Calculated results with some random noise added

At the approximate HSE06 level, C in place of one O atom next to Y on the Al site in alpha-Al2O3 (remark: the host may rearrange around C_O–Y_Al(+2)) shows a binding energy associated with C_O(+2) + Y_Al(0) → C_O–Y_Al(+2) of 1.07 eV.

According to approximate HSE06, a nearest-neighbor pair of a Zn vacancy and substitutional Al on the Zn sublattice in zinc-blende ZnSe (remark: the host may rearrange around Al_Zn–v_Zn(+1)) has a binding energy associated with Al_Zn(+1) + v_Zn(0) → Al_Zn–v_Zn(+1) of -0.4 eV.

At the approximate HSE06 level, substitutional Si on the Ga site immediately neighbouring a single Cu atom replacing Ga in zinc-blende GaAs (space group F-43m) shows a pair binding energy (Cu_Ga(-1) + Si_Ga(+1) → Cu_Ga–Si_Ga(0)) of 0.38 eV.

At the approximate HSE06 level, a nearest-neighbor pair of the S vacancy and substitutional Re on the W sublattice in tungstenite (WS2) (space group P63/mmc) (remark: the donor level of Re_W is probably too deep) shows a binding energy at E_F = the conduction band's bottom of 1.2 eV.

According to approximate HSE06, a complex of B at a Si site and a missing O atom in HfSiO4 (space group I41/amd) (remark: B_Si–v_O(-5) has rearranged away from the named sites; some electrons of B_Si–v_O(-5) may be the host's own; B_Si–v_O(-5) may not be converged; some electrons of v_O(-3) may be the host's own) has a binding energy (positive if they attract) (B_Si(-1) + v_O(-3) + e⁻ → B_Si–v_O(-5)) of -0.73 eV.

According to approximate HSE06, the Al_C-Be_C complex in diamond has a binding energy (positive if they attract) (Al_C(0) + Be_C(+1) → Al_C–Be_C(+1)) of 5.8 eV.

At the approximate HSE06 level, the first-neighbour pair formed by an interstitial H atom and B occupying one Si site in α-quartz SiO2 shows a charge-neutral pair binding energy of 5.47 eV.

At the approximate HSE06 level, chlorine at a sulfur site next to a V_S vacancy in zinc-blende ZnS (space group F-43m) shows an energy released by the reaction Cl_S(+1) + v_S(+2) → Cl_S–v_S(+3) of -0.85 eV.